Calculated results with some random noise added

compound & space group & system & method & remark & result \\
\hline
elemental silicon & - & Ge_Si–Cl_i pair & approximate hybrid DFT (HSE06) & - & association energy ((Ge_Si–Cl_i)[0] from Ge_Si[0] + Cl_i[0], > 0 is attractive) -0.24 eV \\
baddeleyite-type hafnium dioxide & - & W_Hf–V_O pair & approximate hybrid DFT (HSE06) & - & association energy ((W_Hf–V_O)[1+] from W_Hf[0] + V_O[1+], > 0 is attractive) 0.88 eV \\
indium gallium zinc oxide & P2/m & Ga_Zn–Li_Zn pair, ordered arrangement of the alloy atoms & approximate hybrid DFT (HSE06) & - & association energy (neutral pair from neutral constituents, > 0 is attractive) 2.81 eV \\
beta-Ga2O3 & C2/m & In on Ga's site next to interstitial Li & approximate hybrid DFT (HSE06) & - & association energy (neutral pair from neutral constituents, > 0 is attractive) 0.16 eV \\
monoclinic zirconium oxide & - & C_O–Cl_O pair & approximate hybrid DFT (HSE06) & a level of C_O–Cl_O may be missing & association energy (neutral pair from neutral constituents, > 0 is attractive) 2.22 eV \\
germanium & - & Bi_Ge–C_Ge pair & approximate hybrid DFT (HSE06) & - & association energy ((Bi_Ge–C_Ge)[1+] from Bi_Ge[1+] + C_Ge[0], > 0 is attractive) -0.07 eV \\
α-quartz silicon dioxide & - & C_O–P_Si pair & approximate hybrid DFT (HSE06) & the host may rearrange around C_O–P_Si(+3); C_O–P_Si(+3) may not be converged & association energy ((C_O–P_Si)[3+] from C_O[2+] + P_Si[1+], > 0 is attractive) -1.69 eV \\
alpha-Al2O3 & R-3c & Ca on Al's site next to N on O's site & approximate hybrid DFT (HSE06) & - & association energy (n-type limit, EF = Ec, > 0 is attractive) -1.15 eV \\